Approximate values: calculated results with some random noise added.

With the approximate r2SCAN functional, the work of separation W_sep without relaxation for crystalline HfTiC2 on amorphous Al2O3 with 4.5 O/nm² between them (remark: a learned potential made the glass) works out to 2.95 J/m^2.
At the approximate r2SCAN+rVV10 level, the ideal work of separation (unrelaxed) for the PdTe₂–single-layer WSSe (Se side down) interface is 0.17 J/m^2.
Going by approximate r2SCAN+rVV10, the ideal work of separation (unrelaxed) for monolayer GeS on Rh(100) (remark: the sheet didn't stay whole) should be 4.54 J/m^2.
Question: For largely disordered CaOs on a HfO₂ substrate (remark: a learned potential made the glass), what is the work of separation W_sep without relaxation in approximate r2SCAN? Answer: 2.84 J/m^2.
System: monolayer ZrS2 on NiSi2(110); functional: approximate r2SCAN+rVV10; ideal work of separation (unrelaxed): about 0.5 J/m^2.
Question: For the In(101)–single-layer WSe₂ interface, what is the ideal work of separation (unrelaxed) in approximate r2SCAN+rVV10? Answer: 0.48 J/m^2.
